# Learned estimates of DFT results for real and hypothetical materials (not calculations)

## W22.5Zr6.1Al5.4O22.4N43.5 glass
ML-r²SCAN with HSE06's shift results
remark: a learned potential made the glass; this method failed a lab check
predicted optical gap E_opt from Tauc extrapolation: 2.9 eV

## amorphous B37Si33Zn30 oxide
ML-r²SCAN with HSE06's shift results
remark: a learned potential made the glass; this method failed a lab check
predicted optical gap E_opt from Tauc extrapolation: 5.0 eV

## SiTeS glass (atomic ratio Si:Te:S = 18:66:16)
ML-r²SCAN with HSE06's shift results
remark: a learned potential made the glass; this method failed a lab check
predicted optical gap E_opt from Tauc extrapolation: 0.7 eV

## Si21.5Al15.5B2.8O39.7N20.5 glass
ML-r²SCAN with HSE06's shift results
remark: a learned potential made the glass; this method failed a lab check
predicted optical gap E_opt from Tauc extrapolation: 5.4 eV

## amorphous Si70Al22Ca8 oxynitride with 68% N
ML-r²SCAN with HSE06's shift results
remark: a learned potential made the glass; this method failed a lab check
predicted optical gap E_opt from Tauc extrapolation: 4.8 eV

## GaAsSe glass (atomic ratio Ga:As:Se = 14:9:77)
ML-r²SCAN with HSE06's shift results
remark: a learned potential made the glass; this method failed a lab check
predicted optical gap E_opt from Tauc extrapolation: 1.4 eV

## amorphous Si46Bi39Ti15 oxide
ML-r²SCAN with HSE06's shift results
remark: a learned potential made the glass; this method failed a lab check
predicted optical gap E_opt from Tauc extrapolation: 4.1 eV

## GeSbTe glass (atomic ratio Ge:Sb:Te = 11:11:78)
ML-r²SCAN with HSE06's shift results
remark: a learned potential made the glass; this method failed a lab check
predicted optical gap E_opt from Tauc extrapolation: 0.5 eV

## amorphous Al84Na16 oxide
ML-r²SCAN with HSE06's shift results
remark: a learned potential made the glass; this method failed a lab check
predicted optical gap E_opt from Tauc extrapolation: 5.3 eV

## Ta22.6P6O71.4 glass
ML-r²SCAN with HSE06's shift results
remark: a learned potential made the glass; this method failed a lab check
predicted optical gap E_opt from Tauc extrapolation: 4.7 eV

## amorphous Si52Zr18Al15Ti15 oxide
ML-r²SCAN with HSE06's shift results
remark: a learned potential made the glass; this method failed a lab check
predicted optical gap E_opt from Tauc extrapolation: 4.6 eV

## AlAsSe glass (atomic ratio Al:As:Se = 4:13:83)
ML-r²SCAN with HSE06's shift results
remark: a learned potential made the glass; this method failed a lab check
predicted optical gap E_opt from Tauc extrapolation: 1.5 eV

## Si29.6Sc2.7Lu1.7O65.9 glass
ML-r²SCAN with HSE06's shift results
remark: a learned potential made the glass; this method failed a lab check
predicted optical gap E_opt from Tauc extrapolation: 6.6 eV

## amorphous Ni82B18 oxide
ML-r²SCAN with HSE06's shift results
remark: a learned potential made the glass; this method failed a lab check
predicted optical gap E_opt from Tauc extrapolation: 4.1 eV

## Hf16.2La15.1Al5.5O63.2 glass
ML-r²SCAN with HSE06's shift results
remark: a learned potential made the glass; this method failed a lab check
predicted optical gap E_opt from Tauc extrapolation: 5.5 eV

## Sc23.6La17.8O51.6N7 glass
ML-r²SCAN with HSE06's shift results
remark: a learned potential made the glass; this method failed a lab check
predicted optical gap E_opt from Tauc extrapolation: 3.7 eV

## amorphous Al61Si25Ni14 oxynitride with 17% N
ML-r²SCAN with HSE06's shift results
remark: a learned potential made the glass; this method failed a lab check
predicted optical gap E_opt from Tauc extrapolation: 4.6 eV

## La23.9Hf13.4Ti4.6O30.8N27.3 glass
ML-r²SCAN with HSE06's shift results
remark: a learned potential made the glass; this method failed a lab check
predicted optical gap E_opt from Tauc extrapolation: 3.1 eV

## Si29.9Ta3O67.2 glass
ML-r²SCAN with HSE06's shift results
remark: a learned potential made the glass; this method failed a lab check
predicted optical gap E_opt from Tauc extrapolation: 6.1 eV

## Si20B9.6La4.6Hf1.4O64.3 glass
ML-r²SCAN with HSE06's shift results
remark: a learned potential made the glass; this method failed a lab check
predicted optical gap E_opt from Tauc extrapolation: 6.6 eV

## amorphous Sb58Ge26In16 oxide
ML-r²SCAN with HSE06's shift results
remark: a learned potential made the glass; this method failed a lab check
predicted optical gap E_opt from Tauc extrapolation: 2.9 eV

## amorphous Hf68Y32 oxynitride with 22% N
ML-r²SCAN with HSE06's shift results
remark: a learned potential made the glass; this method failed a lab check
predicted optical gap E_opt from Tauc extrapolation: 3.8 eV

## amorphous Ge31S27Te25Co17
ML-r²SCAN with HSE06's shift results
remark: a learned potential made the glass; this method failed a lab check
predicted optical gap E_opt from Tauc extrapolation: 1.0 eV

## Nb18.7La6.8Si4.2Sr2.6O67.8 glass
ML-r²SCAN with HSE06's shift results
remark: a learned potential made the glass; this method failed a lab check
predicted optical gap E_opt from Tauc extrapolation: 4.5 eV